Neural-network predictions for real and hypothetical materials (not first-principles results).

When Ba2Ga4SiSb3 [P3m1] is calculated with ML-DFT (r2SCAN), the interband part of Im ε(ω) at a photon energy of 3 eV is 18.8.

We ran ML-DFT (r2SCAN) on Nd15Y6V3Si5Te16 [R-3m] and found that its interband part of Im ε(ω) at a photon energy of 3 eV is 8.6.

We ran ML-DFT (r2SCAN) on InPd2Zn [P4mm] and found that its interband part of Im ε(ω) at a photon energy of 3 eV is 8.0.

We ran ML-DFT (r2SCAN) on Hg2Ir5B2As [P4/mbm] and found that its interband part of Im ε(ω) at a photon energy of 3 eV is 15.5.

We ran ML-r²SCAN+rVV10 on Ga2Ge2Te [I41/amd] and found that its interband part of Im ε(ω) at a photon energy of 3 eV is 17.4.

We ran ML-DFT (r2SCAN) on NiRuSi2 [P-1] and found that its interband part of Im ε(ω) at a photon energy of 3 eV is 15.1.

When La4RuIn3 [P4/mmm] is calculated with ML-DFT (r2SCAN), the interband part of Im ε(ω) at a photon energy of 3 eV is 11.6.

We ran ML-DFT (r2SCAN) on Sm5Mo3 [P4/ncc] and found that its interband part of Im ε(ω) at a photon energy of 3 eV is 16.7.